Estimated by a model fitted to DFT

Within ML-predicted HSE06, a single S atom replacing O with interstitial Al as its nearest neighbour in rhombohedral perovskite LaAlO3 is found to have a binding energy (positive if they attract) (S_O(0) + Al_i(+1) → S_O–Al_i(+1)) of 0.48 eV. B on Zn's site next to interstitial N in wurtzite ZnO was studied in ML-predicted HSE06, where its binding energy at E_F = the conduction band's bottom equals 1.7 eV. Within ML-predicted HSE06, one Se atom in place of a host As atom paired with the N_i defect at nearest-neighbour distance in zinc-blende GaAs is found to have a binding energy of the neutral pair of 1.33 eV. Within ML-estimated HSE06, a complex of a P atom occupying a Sn site and a vacancy on the O site in litharge-type SnO is found to have a fixed-charge binding energy (q = +1) of 0.54 eV. Be on Zr's site next to C on O's site in HfZrO4 in Pc (an ordered alloy) was studied in ML-HSE06 (remark: shallow levels aren't counted), where its ε(+2/0) − E_V equals 3.62 eV. Substitutional Ti on the Hf site adjacent to the Mo_Hf substitutional defect in baddeleyite-type HfO2 was studied in surrogate HSE06 (remark: shallow levels aren't counted), where its position of the +1/0 level above the VBM equals 3.26 eV. Within surrogate HSE06, C on Mg's site next to Li on Mg's site in rock-salt MgO is found to have a pair binding energy (C_Mg(0) + Li_Mg(-1) → C_Mg–Li_Mg(-1)) of 0.49 eV. Within ML-predicted HSE06, Ta occupying one In site paired with Re at a site normally held by Ga at nearest-neighbour distance in InGaZnO4 in P2/m (an ordered alloy) is found to have a complex binding energy with E_F at mid-gap of -1.22 eV. Al on Si's site next to interstitial K in zircon, ZrSiO4 was studied in ML-estimated HSE06 (remark: shallow levels aren't counted), where its 0/-2 thermodynamic level (from VBM) equals 6.18 eV. Within ML-estimated HSE06, the +3 state of Co on interstitial sites in InGaAs2 (ordered zinc-blende) is found to have a kinetic barrier to long-range diffusion of 0.84 eV. Br(i), q = +1 in bulk 2H-WS2 was studied in ML-HSE06, where its migration energy equals 0.78 eV. Within ML-predicted r2SCAN, Mo_Si + V_Si complex in NiSi2 (fluorite-type) is found to have a migration enthalpy of 1.95 eV. The nearest-neighbour configuration of a single H interstitial and substitutional Al on the Ge site in zinc-blende SiGe in F-43m (an ordered alloy) was studied in ML-predicted HSE06, where its complex binding energy, Al_Ge(-1) + H_i(+1) → Al_Ge–H_i(0) equals 0.79 eV. Within surrogate HSE06, a nearest-neighbor pair of interstitial O and a Co interstitial in silicon (remark: shallow levels aren't counted) is found to have a +1/0 ionization level above the VBM of 1.11 eV. Within surrogate HSE06, C on Si's site next to Li on Si's site in low quartz (SiO2) (remark: shallow levels aren't counted) is found to have a ε(0/-1) above the valence band maximum of 2.37 eV. Within ML-predicted HSE06, the nearest-neighbour pair of the Fe-on-Al substitution and a single C atom replacing Al in sapphire (Al2O3) (remark: shallow levels aren't counted) is found to have a thermodynamic 0/-1 level above the valence band of 4.96 eV. Within ML-predicted HSE06, a complex of Cd at a site normally held by Si and the Co_i defect at nearest-neighbour separation in 4H-SiC is found to have an energy released by the reaction Cd_Si(0) + Co_i(+2) → Cd_Si–Co_i(+2) of 0.99 eV. Within ML-estimated HSE06, the Al_Mo-K_i complex in bulk 2H-MoS2 is found to have a charge-neutral pair binding energy of 2.08 eV. Within estimated DFT-HSE06, vanadium at an interstitial site neighboring an I atom occupying a N lattice site in β-Si3N4 is found to have an Eb (> 0 is attractive) for (I_N-vanadium_i)^{+1} from I_N^{0} + vanadium_i^{+1} of 1.2 eV. Cd migration by the vacancy mechanism in NiSi in Pnma (orthorhombic, on Ni's site, paired with a vacancy of Ni) was studied in ML-estimated r2SCAN, where its migration barrier equals 2.49 eV. The Ge_B-N_B pair in h-BN was studied in ML-estimated HSE06 (remark: shallow levels aren't counted), where its 0/-1 level, VBM-referenced equals 3.49 eV. Within ML-estimated HSE, a complex of yttrium-site arsenic and interstitial vanadium in cubic yttrium oxide is found to have a binding energy (positive = bound) for (As_{Y}-vanadium_{i})[-] formed from As_{Y}[2-] + vanadium_{i}[+] of 2.63 eV. Within estimated HSE06, the 1NN complex of the La_Sc substitutional defect with Zn substituting for Sc in C-type Sc2O3 is found to have a neutral complex dissociation energy of 0.5 eV. Sn on Ge's site next to Sn on Ge's site in α-quartz GeO2 in P3121 was studied in surrogate HSE06 (remark: shallow levels aren't counted), where its transition level for +1/0 relative to the VBM equals 0.31 eV.